Read every value below as a machine-learned estimate of what the stated method would give, not as a calculation or measurement. Some random noise has been added.

Result for an interstitial Sc atom at the boundary between Si(111) and a film of Cu (remark: an idealized interface), ML-r2SCAN level, interfacial segregation energy: about -0.6 eV.
In ML-r2SCAN, the interface segregation energy (referenced to the dopant inside the semiconductor, negative if the best interface site attracts it) associated with Zn substituting for Si where amorphous Y0.9Hf0.1O1.55 meets SiGe3(001) (remark: an idealized interface; a learned potential made the glass) is -1.06 eV.
System: a vacancy with one Al and two Se on neighbouring lattice sites in Ge; functional: ML-HSE06; total binding energy (fully separated minus clustered, neutral charge states throughout): 4.95 eV.
The entry for an extra Mn atom between lattice sites bound to the vacancy-centred Te2V cluster in germanium (remark: all defects neutral) records the ML-HSE06 interstitial trapping energy as 2.6 eV.
For a system consisting of the W(110)/Co-ended CoSi(111) (FeSi structure) interface with 7.0e14 C atoms per square centimetre (remark: not checked against measurements), the ML-r2SCAN relaxed work of separation (impurity left on the energetically preferred surface) is 2.77 J/m².
What does ML-r2SCAN+rVV10 give for the relaxed adhesion energy (work per area to split the interface, minimized over which surface keeps the impurity) of Co2Si-type Ni2Si(210) covered first with Cl at an areal density of 8.1 nm^-2 and then with NiAl(110) (remark: this method has passed no lab check, and failed one on pairs that react)? about 0.6 J/m².
ML-r2SCAN | the Sn(100)/Ga-ended Ti2GaC(0001) (211 MAX structure) junction incorporating an amount of O equivalent to 0.80 ML (remark: not checked against measurements) | relaxed film-substrate work of separation | 0.2 J/m²
In the case of a complex of the Co_i defect and interstitial H at nearest-neighbour separation in bulk 2H-MoS2, the binding energy (energy released when two neutral defects form a neutral pair) from ML-HSE06 is about 1.4 eV.
Modelling a single Mg atom replacing Si directly beside Cd at a site normally held by Si in SiGe, ordered as zinc blende (the real alloy is random) with ML-HSE06, one finds that the binding energy (energy released when two neutral defects form a neutral pair) is 0.74 eV.
Q: What is the ML-HSE06 association energy (energy released on pairing, with all species neutral) for quartz-type GeO2 containing Fe at a site normally held by Ge and the Br-on-O substitution as nearest neighbours? A: 4.36 eV.
